These calculated values have been blurred a little, so none is exact

With approximate DFT-HSE06, we obtain for strontium incorporated on the hafnium sublattice neighboring gallium incorporated on the hafnium sublattice in ordered Hf0.5Zr0.5O2 (Pc) (an ordered alloy) (remark: the host may rearrange around Ga_Hf–Sr_Hf(0)) a binding energy (positive if they attract) (Ga_Hf(0) + Sr_Hf(0) → Ga_Hf–Sr_Hf(0)) of 1.42 eV.
Calculations on La migration by the vacancy mechanism in Al2O3 (C2/m) (θ-phase, on Al's site, paired with a vacancy of Al, charge -3) with approximate DFT-r2SCAN (remark: The r2SCAN search in the smaller supercell gave a path whose top lies 0.3 eV above this path's highest saddle in that same cell) yield a migration barrier (along [0 1 0]) of 3.13 eV.